Surrogate-model predictions

film of rutile RuO$_2$(110) on fcc Pd(100) | surrogate r²SCAN+rVV10 | ideal work of separation (W$_{sep}$) 2 J/m^2